Task: estimate the ML-r2SCAN with HSE06 band edges result for Ta5B6 on top of Si (100), with segregated P (remark: this method failed a lab check).
Answer: electron barrier 0.45 eV

Task: estimate the ML-r2SCAN+rVV10 result for Ni12Cu6Sb (space group R-3).
Answer: bulk modulus 198 GPa

Task: estimate the ML-r2SCAN result for a-SiO2/(La,Lu)O_x/a-HfO2 (interlayer with La:Lu = 50:50 and 10.9×10¹⁴ cations cm⁻²) (remark: a learned potential made the glass; this method failed a lab check; the HfO2 is largely crystalline).
Answer: threshold shift -0.449 V

Q: What does ML-r2SCAN+rVV10 with HSE06 band edges give for P63/mmc Ti2AlC(0001) on P63/mmc WS2(0001) (remark: this method failed a lab check)?
A: The electron barrier is 0.66 eV.

Task: estimate the ML-r2SCAN result for GaSc(BO3)2 (space group R-3) (at a temperature of 300 K).
Answer: isotopically pure lattice thermal conductivity 14.6 W/(m K)

Task: estimate the ML-HSE06+D3 result for K7PS2 (space group Imma).
Answer: estimated band gap 1.34 eV

Q: What does ML-r2SCAN+rVV10 give for Sb10H13Cl3S2Se (space group P-1)?
A: The hole mass is 1.81 m_e.

Q: What does ML-r2SCAN+rVV10 give for SrY2Se4 (space group I-4m2)?
A: The bulk modulus is 59 GPa.